Values estimated by a neural network for known or invented materials (not simulated directly).

When Ag<sub>2</sub>KRbBr<sub>4</sub> (space group I222) is calculated with ML-r2SCAN+rVV10, the hole effective mass is 0.7 mₑ.

We ran ML-r²SCAN on AgNb(VO4)2 (space group P-3m1) and found that its hole effective mass is 6 mₑ.

We ran ML-r2SCAN+rVV10 on calcium chloride iodide (CaICl) (space group Pnma) and found that its estimated bandgap is 4.5 eV.

We ran ML-r²SCAN on the Mo<sub>3</sub>Pb–hafnium silicate interface (remark: a learned potential made the glass) and found that its unrelaxed W<sub>ad</sub> is 0.4 J/m2.

When the SnCa<sub>2</sub>Te<sub>4</sub> (101) surface (space group Pnma) (from the bulk band edges) is calculated with ML-HSE06, the ionisation energy is 5.8 eV.

When the ZnCdSe (Zn content 50%)/Al<sub>0.25</sub>Ga<sub>0.75</sub>N<sub>0.5</sub>Sb<sub>0.5</sub> interface on a (001) InAs substrate is calculated with ML-HSE06+SOC (remark: this method failed a lab check), the valence band step from Al<sub>0.25</sub>Ga<sub>0.75</sub>N<sub>0.5</sub>Sb<sub>0.5</sub> to Zn<sub>0.5</sub>Cd<sub>0.5</sub>Se is -1.0 eV.

When Ta<sub>2</sub>O<sub>5</sub>-HfO<sub>2</sub>-SiO<sub>2</sub>-GeO<sub>2</sub> glass (29.8 mol% HfO<sub>2</sub>, 17 mol% SiO<sub>2</sub> and 11.3 mol% GeO<sub>2</sub>, balance Ta<sub>2</sub>O<sub>5</sub>) is calculated with ML-r2SCAN+rVV10 (remark: a learned potential made the glass), the ΔE<sub>form</sub> is -3.0 eV/atom.

When BaZrHf2O7 (space group C2) is calculated with ML-r²SCAN, the estimated bandgap is 4.6 eV.

We ran ML-r²SCAN on a ScIn<sub>3</sub>/germanium (100) stack and found that its interfacial energy is 0.5 J/m2.

We ran ML-r²SCAN on the CsSbTe<sub>2</sub> (10-14) surface (space group R-3m) and found that its ionisation energy is 4.2 eV.

We ran ML-r2SCAN+rVV10 on Ti5SbSe3 (space group Cm) and found that its Drude plasma energy ħΩ_p is 1.8 eV.

We ran an ML model of a dielectric-dependent hybrid+SOC on the β-Al<sub>0.5</sub>In<sub>0.5</sub>GaO<sub>3</sub>/β-(Al<sub>0.625</sub>Ga<sub>0.375</sub>)<sub>2</sub>O<sub>3</sub> interface on a (−201) β-Al<sub>0.75</sub>Ga<sub>1.25</sub>O<sub>3</sub> substrate (remark: this method failed a lab check) and found that its conduction band step from β-Al<sub>0.5</sub>In<sub>0.5</sub>GaO<sub>3</sub> to β-Al<sub>1.25</sub>Ga<sub>0.75</sub>O<sub>3</sub> is 1.1 eV.

When YSrSi<sub>3</sub> (space group Cmcm) is calculated with ML-r²SCAN, the G is 41 GPa.

We ran ML-r2SCAN with HSE06's shift on MgO-B<sub>2</sub>O<sub>3</sub>-GeO<sub>2</sub> glass (21.2 mol% B<sub>2</sub>O<sub>3</sub> and 13.3 mol% GeO<sub>2</sub>, balance MgO) (remark: a learned potential made the glass; this method failed a lab check) and found that its estimated E<sub>g</sub> (Tauc) is 5.2 eV.

We ran ML-r2SCAN+rVV10 on Sn(100) on LiCl(001) (rock salt structure) (remark: this method failed a lab check) and found that its W<sub>sep</sub> is 0.3 J/m2.

When the (001) surface of Ba4MgTi2N6 (space group Fddd) (from the bulk band edges) is calculated with ML-r²SCAN, the ionisation energy is 1.8 eV.

When the (001) surface of TaNi2Rh (space group P4/mmm) is calculated with ML-r²SCAN, the work function Φ is 4.5 eV.

When ThY<sub>2</sub>S<sub>5</sub> (space group Pnma) (for T = 300 K) is calculated with ML-r²SCAN, the isotopically pure κ<sub>ph</sub> is 2.7 W/(m·K).

When β-Al0.75In0.25GaO3/β-Al1.25In0.5Ga0.25O3 on β-Al0.75Ga1.25O3(−201) is calculated with an ML model of a dielectric-dependent hybrid+SOC (remark: this method failed a lab check), the valence band step from β-Al<sub>1.25</sub>In<sub>0.5</sub>Ga<sub>0.25</sub>O<sub>3</sub> to β-Al<sub>0.75</sub>In<sub>0.25</sub>GaO<sub>3</sub> is -0.1 eV.

We ran ML-r2SCAN with HSE06 band edges on a zinc vacancy defect in Zn<sub>2</sub>BeP<sub>6</sub> (space group Pna2<sub>1</sub>) (in the growth regime where the defect forms most readily) (remark: further charges may be stable) and found that its formation energy (E<sub>F</sub> = E<sub>g</sub>/2) is 1.6 eV.

We ran ML-r2SCAN+rVV10 on SnAl<sub>2</sub>ZnO<sub>6</sub> (space group R3) and found that its hole effective mass is 3 mₑ.

We ran ML-r²SCAN on AlBe<sub>2</sub>CuTe<sub>4</sub> (space group I-4) and found that its electronic part of the relative permittivity at the r²SCAN level is 7.7.

We ran ML-r2SCAN+rVV10 on Am<sub>2</sub>Y<sub>13</sub>SeS<sub>4</sub> (space group Cmcm) and found that its bulk elastic modulus is 59 GPa.

We ran ML-r²SCAN on Re<sub>2</sub>Pr<sub>3</sub>O<sub>9</sub> (space group P-1) and found that its static relative permittivity is 23.

When a titanium nitride (001)/O-terminated PtCoO<sub>2</sub> (0001) stack is calculated with ML-r2SCAN+rVV10 (remark: this method failed a lab check), the W<sub>sep</sub> is 3.0 J/m2.

When a gallium (010)/Y-terminated yttrium diboride (11−21) stack is calculated with ML-r2SCAN+rVV10 (remark: this method failed a lab check), the W<sub>sep</sub> is 2.1 J/m2.

When Mo<sub>2</sub>Zn<sub>12</sub>Al<sub>3</sub>O<sub>17</sub> (space group R3m) is calculated with ML-r²SCAN, the estimated bandgap is 0.0 eV.

We ran ML-r²SCAN on La3MnFeSe7 (space group P63) and found that its electron band mass is 10 mₑ.

We ran ML-r2SCAN+rVV10 on the CsCl-type HoRh (100)/B1 magnesium oxide (100) interface, coincidence cell 2 (remark: this method failed a lab check) and found that its W<sub>sep</sub> is 1.2 J/m2.

When a film of trigonal titanium ditelluride (0001) on NaCl-type potassium hydride (110) is calculated with ML-r2SCAN+rVV10 with HSE06 band edges (remark: this method failed a lab check), the n-type barrier height is 3.8 eV.

When the LaNO (11-1) surface (space group P2<sub>1</sub>/m) is calculated with ML-r²SCAN, the surface energy per unit area is 0.7 J/m2.

When C<sub>61</sub>N<sub>22</sub>B<sub>17</sub> glass (2.727 g/cc) is calculated with ML-r2SCAN+rVV10 (remark: a learned potential made the glass), the elastic modulus (E) is 400 GPa.